Task: estimate the ML-r²SCAN result for La4PSiN in Cmcm.
Answer: 450 nm reflectance 37.2 %

Task: estimate the ML-r²SCAN result for MgFe4Ge in F-43m.
Answer: 450 nm reflectance 52.4 %

Q: What does ML-r²SCAN give for ScNi7 in Fm-3m?
A: The 450 nm reflectance is 56.2 %.

Q: What does ML-r²SCAN give for NbV2C2 in Immm?
A: The 450 nm reflectance is 50.6 %.

Task: estimate the ML-r²SCAN result for Nb5Cr4Co in P4/mmm.
Answer: 450 nm reflectance 58.6 %

Q: What does ML-r²SCAN give for ZrCaAs2S2 in Imm2?
A: The 450 nm reflectance is 38.6 %.

Q: What does ML-r²SCAN give for OsTaZr in Cmcm?
A: The 450 nm reflectance is 55.9 %.

Task: estimate the ML-r²SCAN result for AlInAuCa in Amm2.
Answer: 450 nm reflectance 59.7 %

Task: estimate the ML-r²SCAN result for RuSbAs in P2/m.
Answer: 450 nm reflectance 48.7 %

Q: What does ML-r²SCAN give for Ba2Sn6GaMg in C2/m?
A: The 450 nm reflectance is 60.4 %.

Task: estimate the ML-r2SCAN+rVV10 result for GaInCa2N in P21/m.
Answer: 450 nm reflectance 42.5 %

Task: estimate the ML-r²SCAN result for Au2RhInZr3Mg8La6 in R3.
Answer: 450 nm reflectance 56.7 %

Task: estimate the ML-r²SCAN result for Sc4ZnS5 in I4/m.
Answer: 450 nm reflectance 14.4 %

Q: What does ML-r²SCAN give for Ni2Ge2Sb in P21/m?
A: The 450 nm reflectance is 58.3 %.

Q: What does ML-r²SCAN give for Sn2NbAu8 in C2/m?
A: The 450 nm reflectance is 61.4 %.

Task: estimate the ML-r²SCAN result for AlScCu2Sr in I4mm.
Answer: 450 nm reflectance 50.2 %

Task: estimate the ML-r²SCAN result for Au2Ni3Zr2 in R3m.
Answer: 450 nm reflectance 51.8 %

Task: estimate the ML-r²SCAN result for In7Pt2Sc in I4/mmm.
Answer: 450 nm reflectance 60.7 %

Task: estimate the ML-r²SCAN result for V5Cr9Cu4Si4Ru4 in R32.
Answer: 450 nm reflectance 57.3 %

Task: estimate the ML-r²SCAN result for Sr2Pd6InGa in C2/m.
Answer: 450 nm reflectance 54.8 %

Q: What does ML-r²SCAN give for AgV4Ta in F-43m?
A: The 450 nm reflectance is 56.2 %.

Q: What does ML-r²SCAN give for SrFePtAl2 in P4/nmm?
A: The 450 nm reflectance is 55.0 %.

Task: estimate the ML-r²SCAN result for Mo2Cr3Ge in P4/mmm.
Answer: 450 nm reflectance 56.5 %

Q: What does ML-r²SCAN give for Pd5SbAs in P4/mmm?
A: The 450 nm reflectance is 49.7 %.

Q: What does ML-r²SCAN give for Ni4Sc in I4/m?
A: The 450 nm reflectance is 56.7 %.

Q: What does ML-r²SCAN give for Cs6Bi in I4/mcm?
A: The 450 nm reflectance is 23.9 %.

Task: estimate the ML-r²SCAN result for Sn3CuZr4 in I4/mmm.
Answer: 450 nm reflectance 44.7 %

Task: estimate the ML-r2SCAN+rVV10 result for In2La6ON in Fm-3m.
Answer: 450 nm reflectance 52.6 %

Q: What does ML-r²SCAN give for Ge3Cu3N in Fd-3m?
A: The 450 nm reflectance is 52.0 %.

Task: estimate the ML-r²SCAN result for SnAg2Rh8 in P-4m2.
Answer: 450 nm reflectance 67.8 %

Task: estimate the ML-r²SCAN result for Pt5Pd10Ni6Cu6 in R-3m.
Answer: 450 nm reflectance 61.4 %

Q: What does ML-r2SCAN+rVV10 give for Bi3Li2SbTe6 in P-4m2?
A: The 450 nm reflectance is 66.1 %.